Learned estimates of DFT results for possibly hypothetical materials (not first-principles results)

ZrCrSi (space group Pnma), (101) surface by ML-RPBE -> adsorption energy of H by RPBE -1.03 eV
Ga5In3B (space group P63/mcm), (10-10) surface by ML-RPBE -> adsorption energy of O by RPBE -0.03 eV
Ga2O3 (space group R-3c), (10-14) surface by an ML model of the study of adsorption in HSE06+D4 (starting from r2SCAN+rVV10's structures) -> adsorption energy of O by HSE06+D4 3.07 eV
tetragonal BiPtGe3 (1 0 0) (space group I4mm, no. 107) by ML-RPBE -> adsorption energy of O by RPBE 0.23 eV
monoclinic La3PdSn3 (3 1 0) (space group C2/m, no. 12) by ML-RPBE -> adsorption energy of O by RPBE -2.11 eV
rhombohedral CeMo6C8 (21-31) (space group R-3, no. 148) by ML-RPBE -> adsorption energy of S by RPBE -1.73 eV
orthorhombic TaWN2 (0 0 1) (space group Amm2, no. 38) by an ML model of the study of adsorption in HSE06+D4 (starting from r2SCAN's structures) -> adsorption energy of CO by HSE06+D4 -2.15 eV
TaRh6In5 (space group P2/m), (010) surface by an ML model of the study of adsorption in HSE06+D4 (starting from r2SCAN's structures) -> adsorption energy of H by HSE06+D4 -0.62 eV
orthorhombic HfMnCu2 (0 2 1) (space group Pmmn, no. 59) by ML-RPBE -> adsorption energy of H by RPBE -0.65 eV
orthorhombic MnGa2Al (0 0 1) (space group Cmmm, no. 65) by ML-RPBE -> adsorption energy of C by RPBE 2.77 eV
orthorhombic MoB (0 3 1) (space group Cmcm, no. 63) by an ML model of the study of adsorption in HSE06+D4 (starting from r2SCAN+rVV10's structures) -> adsorption energy of CO by HSE06+D4 -1.81 eV
monoclinic RbGdP4O12 (1 1 -1) (space group P2_1/c, no. 14) by an ML model of the study of adsorption in HSE06+D4 (starting from r2SCAN+rVV10's structures) -> adsorption energy of CO by HSE06+D4 -0.50 eV
tetragonal YPd4P3 (1 0 2) (space group P4/mmm, no. 123) by an ML model of the study of adsorption in HSE06+D4 (starting from r2SCAN's structures) -> adsorption energy of OH by HSE06+D4 -0.87 eV
rhombohedral Ba3YIrO6 (01-15) (space group R-3c, no. 167) by an ML model of the study of adsorption in HSE06 (starting from r2SCAN's structures) -> adsorption energy of H by HSE06 -1.06 eV
Ba4RuAg (space group Pmm2), (120) surface by ML-RPBE -> adsorption energy of H by RPBE -0.58 eV
hexagonal Ca5Al5Bi (0001) (space group P-6m2, no. 187) by an ML model of the study of adsorption in HSE06+D4 (starting from r2SCAN+rVV10's structures) -> adsorption energy of CO by HSE06+D4 -1.02 eV
tetragonal Mn3Fe3Re2W18I12 (1 1 2) (space group P4/mmm, no. 123) by ML-RPBE -> adsorption energy of H by RPBE -0.15 eV
monoclinic Y6CN2S2 (1 0 -1) (space group C2/m, no. 12) by an ML model of the study of adsorption in HSE06 (starting from r2SCAN's structures) -> adsorption energy of H by HSE06 -0.90 eV
trigonal Ba9Zn9PdAu2 (0001) (space group P321, no. 150) by an ML model of the study of adsorption in HSE06 (starting from r2SCAN's structures) -> adsorption energy of OH by HSE06 -1.74 eV
hexagonal MnCd3 (0001) (space group P6_3/mmc, no. 194) by ML-DFT-r2SCAN -> adsorption energy of S by r2SCAN -1.21 eV
trigonal Hf2ZrC3 (10-12) (space group P-3m1, no. 164) by ML-RPBE -> adsorption energy of OH by RPBE -0.07 eV
rhombohedral Ir3Bi2SeS (0001) (space group R3m, no. 160) by ML-RPBE -> adsorption energy of CO by RPBE -1.02 eV
Y2HfN3 (space group P-3m1), (01-12) surface by an ML model of the study of adsorption in HSE06+D4 (starting from r2SCAN's structures) -> adsorption energy of COOH by HSE06+D4 -1.92 eV
monoclinic MgBe2Te3 (0 1 0) (space group Cc, no. 9) by ML-DFT-r2SCAN -> adsorption energy of OOH by r2SCAN 3.21 eV